Ti₅Cu₂O₁₁ (space group #14); ML-r²SCAN+U; hole DOS effective mass 11.0 m_e
FeInCl5 (space group C2/c); ML-r²SCAN+U+rVV10; hole DOS effective mass 13.1 m_e
Ba10LaSb9O30 (space group P-1); ML-r2SCAN meta-GGA; hole DOS effective mass 1.52 m_e
PtCdLi₂O₄ (space group #10); ML-r2SCAN meta-GGA; hole DOS effective mass 2.65 m_e
C16H14CuMo4O2S2 (space group P-1); ML-r²SCAN+rVV10; hole DOS effective mass 7.0 m_e
Cs2BaPaTe4 (space group P2/m); ML-r²SCAN+rVV10; hole DOS effective mass 13.6 m_e
Ca5CoSi6O18 (space group P-1); ML-r²SCAN+U; hole DOS effective mass 10.3 m_e
h-yttrium indate; ML-r2SCAN meta-GGA; hole DOS effective mass 8.0 m_e
Zn₆H₁₄F₂MoN₂O₄ (space group #15); ML-r²SCAN+rVV10; hole DOS effective mass 7.3 m_e
Sn₂CaO₅ (space group #15); ML-r2SCAN meta-GGA; hole DOS effective mass 6.0 m_e
Cu₂Tm₂O₅ (space group #35); ML-r²SCAN+U; hole DOS effective mass 7.8 m_e
C₁₅H₁₀BrNF₄S (space group #2); ML-r²SCAN+rVV10; hole DOS effective mass 8.9 m_e
Ba15Hf4Zr6Mo5O45 (space group I-4m2); ML-r2SCAN meta-GGA; hole DOS effective mass 5.1 m_e
V₅AlO₁₀ (space group #12); ML-r²SCAN+U; hole DOS effective mass 5.3 m_e
Co2AlVO6 (space group P1); ML-r2SCAN meta-GGA; hole DOS effective mass 6.5 m_e
WCaSi₃O₉ (space group #107); ML-r²SCAN+U; hole DOS effective mass 12.0 m_e
Ag₃La₃Sb₄ (space group #220); ML-r2SCAN meta-GGA; hole DOS effective mass 3.84 m_e
Mo₂HgNpZrAs₂O₁₆ (space group #12); ML-r²SCAN+rVV10; hole DOS effective mass 16.0 m_e
beta-Zn₂BaP₂; ML-r2SCAN meta-GGA; hole DOS effective mass 1.19 m_e
C22H16Cl4CuO18 (space group P-1); ML-r²SCAN+rVV10; hole DOS effective mass 8.4 m_e
Sc8WN10 (space group P21/m); ML-r2SCAN meta-GGA; hole DOS effective mass 1.10 m_e
Tl2Co7As4O20 (space group P31m); ML-r²SCAN+U; hole DOS effective mass 10.2 m_e
CsTlZnF4 (space group P2/c); ML-r2SCAN meta-GGA; hole DOS effective mass 5.1 m_e
ThAgCsSe₃ (space group #63); ML-r²SCAN+rVV10; hole DOS effective mass 1.94 m_e